Estimates, from a fitted model

For each compound: ML-estimated thermal conductivity [W/(m K)]; ML-estimated highest phonon frequency [cm-1]; ML-estimated enthalpy of formation from the elements [eV/atom]; ML-estimated compression modulus [gigapascals]; ML-estimated volume per atom [Å³ per atom]
AgGa5S8 = 1.92, 400, -0.85, 48.5, 21.5
Ag0.72Ge0.28 = 35.0, 180, 0.04, 95, 17.13
F12K2ORu3 (R-3m) = 1.44, 730, -2.22, 36.3, 14.25
LiNi5.22Pt0.78N4 = 15.3, 710, -0.08, 178, 9.94
K6Si10O23 = 3.26, 1100, -2.97, 84, 12.85
LiIn5S8 = 2.39, 380, -0.85, 65, 22.0
DyBr2.25H0.75 = 1.37, 820, -1.84, 26.2, 24.9
CoZrAs = 7.8, 300, -0.93, 166, 15.17